Estimates for ideal, clean interfaces

We ran estimated r2SCAN+rVV10 on the rhombohedral B(10-11)/orthorhombic Si2N2O(010) interface and found that its interface separation energy is 3.89 J m⁻².
When the B2 VTc(100)/fluorite CaF2(110) interface is calculated with estimated r2SCAN+rVV10 (remark: this method failed a lab check: work of separation), the interface separation energy is 1.12 J m⁻².
When the tetragonal TaP(101)/rhombohedral LaCuO2(01-12) interface is calculated with estimated r2SCAN+rVV10 (remark: this method failed a lab check: work of separation), the interface separation energy is 1.58 J m⁻².
When the cubic YP(100)/orthorhombic FeP2(101) interface is calculated with estimated r2SCAN+rVV10 (remark: this method failed a lab check: work of separation), the interface separation energy is 1.89 J m⁻².
We ran estimated r2SCAN+rVV10 on the hexagonal NiAs(10-11)/double perovskite Ca3WO6(001) interface (remark: this method failed a lab check: work of separation) and found that its interface separation energy is 1.34 J m⁻².
We ran estimated r2SCAN+rVV10 on the tetragonal Cu2ZnGeS4(001)/orthorhombic antiperovskite Sr3SiO(010) interface and found that its interface separation energy is 1.41 J m⁻².
When the cubic KMgF3(110)/hexagonal Si3N4(10-10) interface is calculated with estimated r2SCAN+rVV10, the interface separation energy is 1.08 J m⁻².
We ran estimated r2SCAN+rVV10 on the tetragonal TlInTe2(110)/trigonal MgBe2N2(10-11) interface and found that its interface separation energy is 0.36 J m⁻².
When Im-3m Nb(100) on Fm-3m La(110) is calculated with estimated r2SCAN+rVV10, the interface separation energy is 2.68 J m⁻².
When the tetragonal Fe2B(211)/rhombohedral HgIn(01-12) interface is calculated with estimated r2SCAN+rVV10, the interface separation energy is 1.99 J m⁻².
We ran estimated r2SCAN+rVV10 on the cubic ScPd3(100)/cubic Si(111) interface (remark: this method failed a lab check: work of separation) and found that its interface separation energy is 3.41 J m⁻².
When the tetragonal MgF2(100)/tetragonal ZnGeP2(110) interface is calculated with estimated r2SCAN+rVV10, the interface separation energy is 0.27 J m⁻².
We ran estimated r2SCAN+rVV10 on the hexagonal Zr5Al3C(0001)/cubic Ir(111) interface and found that its interface separation energy is 5.08 J m⁻².
When P63/mmc NiAs(10-10) on Fm-3m KH(100) is calculated with estimated r2SCAN+rVV10 (remark: this method failed a lab check: work of separation), the interface separation energy is 0.39 J m⁻².
We ran estimated r2SCAN+rVV10 on the cubic LaTe(100)/hexagonal La10Si8O3(10-10) interface and found that its interface separation energy is 1.34 J m⁻².
When the tetragonal Y2BiO2(101)/hexagonal Sc5Ge3(0001) interface is calculated with estimated r2SCAN+rVV10, the interface separation energy is 2.16 J m⁻².